Values estimated by a neural network (not simulated directly)

Calculations on the neutral Se vacancy in orthorhombic PtGeSe (Pca21) (selenium chemical potential at its upper limit) with ML-r2SCAN meta-GGA yield a defect formation energy of 3.25 eV.
Calculations on orthorhombic ScNbAl (Pnma) with ML-r2SCAN meta-GGA yield a plasma frequency of 2.80 eV.
With ML-HSE06 hybrid DFT, we obtain for LiLa2SbO6 (P21/c) an estimated band gap of 5.93 eV.
With ML-r2SCAN+rVV10 with HSE06 band edges, we obtain for BiOCl monolayer/TiN (110) (remark: this method failed a lab check) an electron barrier of -0.41 eV.
With ML-r2SCAN meta-GGA, we obtain for monoclinic Li2CaYMgAlN4 (P21/m) a bulk modulus of 123 GPa.
With ML-HSE06 on a learned potential's paths, we obtain for S vacancy hopping in cubic BeS (F-43m) (ion charge: -2, path: the easiest) a migration barrier of 2.45 eV.
Calculations on the (010) surface of triclinic Na2La2Ga7NiSe6 (P1) with ML-r2SCAN+rVV10 yield a work function of 3.79 eV.
Calculations on the (120) surface of orthorhombic Zr3Ti4Zn22Pd2Pt (Pmm2) with ML-r2SCAN meta-GGA yield an adsorption energy of OOH by r2SCAN of 1.92 eV.
Calculations on C14H15TmO2 (Pnma) with ML-r2SCAN+rVV10 yield a mean electron mass of 4.0 m_e.
With ML-r2SCAN meta-GGA, we obtain for the (111) surface of tetragonal Mg3ZnO4 (P4/mmm) a surface energy of 1.45 J/m2.
Calculations on the (01-11) surface of trigonal Co19Ge5 (P-3) with ML-r2SCAN meta-GGA yield a surface energy of 1.92 J/m2.
With ML-r2SCAN+rVV10, we obtain for the (10-12) surface of hexagonal Zn2TaN3 (P63mc) a surface energy of 1.79 J/m2.